Estimated by a model fitted to DFT

estimated r2SCAN+rVV10 run on P6/mmm YCu5(10-10) on P63mc CdS(10-10) (remark: this method failed a lab check: work of separation) finished: work of interfacial separation = 1.7 J/m2
estimated r2SCAN+rVV10 run on GaSe(0001) [P63/mmc] covered by tetragonal ZrO2(101) finished: work of interfacial separation = 0.5 J/m2
estimated r2SCAN+rVV10 run on MoSi2(001) covered by Mo5Si3(100) finished: work of interfacial separation = 4 J/m2
estimated r2SCAN+rVV10 run on K2MgH4(001) covered by Ca2ZnN2(001) finished: work of interfacial separation = 0.3 J/m2
estimated r2SCAN+rVV10 run on Pd7Se2(10-1) covered by YbHg(110) finished: work of interfacial separation = 2.9 J/m2
estimated r2SCAN+rVV10 run on Pt2B(10-10) covered by Fe(100) finished: work of interfacial separation = 4.2 J/m2
estimated r2SCAN+rVV10 run on Na2Te(111) covered by KHoS2(10-14) finished: work of interfacial separation = 0.5 J/m2
estimated r2SCAN+rVV10 run on Si3Ge(112) [diamond structure (110)] covered by TmTl(110) (remark: this method failed a lab check: work of separation) finished: work of interfacial separation = 2.4 J/m2
estimated r2SCAN+rVV10 run on La(111) on LaGaO3(120) (orthorhombic perovskite structure) (remark: this method failed a lab check: a work of adhesion's change between two substrates) finished: work of separation (WoS) = 2.5 J/m2
estimated r2SCAN+rVV10 run on R-3m Bi(0001) on P4/mmm TiAl(001) finished: work of interfacial separation = 2.2 J/m2
estimated r2SCAN+rVV10 run on Fm-3m Rh(111) on Cmcm YGe(001) finished: work of interfacial separation = 3.4 J/m2
estimated r2SCAN+rVV10 run on YGe3(010) covered by Pd(110) finished: work of interfacial separation = 4.7 J/m2
estimated r2SCAN+rVV10 run on P63/mmc Os(10-11) on P4/mmm MnPt(101) finished: work of interfacial separation = 4.8 J/m2
estimated r2SCAN+rVV10 run on Mo(110)/V2C(110) (ζ-Fe2N type) interface (remark: this method has passed no lab check, and failed one on pairs that react) finished: work of separation (WoS) = 4.7 J/m2
estimated r2SCAN+rVV10 run on P-6m2 MoP(0001) on R-3m Bi2GeTe4(0001) (remark: this method failed a lab check: work of separation) finished: work of interfacial separation = 2.7 J/m2
estimated r2SCAN+rVV10 run on Hf(0001)/CoSi2(110) (fluorite type) interface (remark: this method has passed no lab check, and failed one on pairs that react) finished: work of separation (WoS) = 4.5 J/m2